Approximate values: calculated results with some random noise added.

Checked the approximate r2SCAN segregation energy at the deepest site for Sc in Cu at 850 K and got about -1.19 eV.
The value we adopt for the approximate r2SCAN segregation energy at the deepest site of the Pd host with Tl solute at T = 400 K is -0.1 eV.
Property: segregation energy at the deepest site; system: P in Pt at 800 K; approximate r2SCAN value: about -2.23 eV.
Entry for the Ta host with Sn solute at T = 400 K: approximate r2SCAN segregation energy at the deepest site = about -0.25 eV.
For In in Au at 550 K, we find the approximate r2SCAN segregation energy at the deepest site to be -0.65 eV.
Applied to Al in Ru at 600 K, approximate r2SCAN gives the segregation energy at the deepest site as -0.7 eV.
Here the segregation energy at the deepest site for Se in Ru at 550 K is given by approximate r2SCAN as -1.8 eV.
System: the Ti host with F solute at T = 900 K; functional: approximate r2SCAN; segregation energy at the deepest site: about 0.22 eV.
Evaluating the segregation energy at the deepest site for Ag in Co at 900 K with approximate r2SCAN gives about -1.2 eV.
We report the approximate r2SCAN segregation energy at the deepest site for the Ta host with Ni solute at T = 700 K as about -1.32 eV.
Going by approximate r2SCAN, the segregation energy at the deepest site for the Pt host with Nb solute at T = 400 K should be about 0.07 eV.
For the W host with Ag solute at T = 800 K, the segregation energy at the deepest site expected from approximate r2SCAN is -1.91 eV.
The approximate r2SCAN value of the segregation energy at the deepest site for the Ag host with Te solute at T = 800 K is about -0.70 eV.
Approximate r2SCAN predicts the segregation energy at the deepest site for the Al host with Be solute at T = 700 K to be about -0.51 eV.
Approximate r2SCAN puts the segregation energy at the deepest site for the W host with In solute at T = 750 K at -1.80 eV.
Density functional theory with approximate r2SCAN puts the segregation energy at the deepest site for Si in Au at 750 K at -0.93 eV.
Based on approximate r2SCAN, the segregation energy at the deepest site for Li in Ti at 550 K is estimated at about -0.1 eV.
With exchange and correlation described by approximate r2SCAN, the segregation energy at the deepest site for Ba in Ir at 750 K is -3.54 eV.
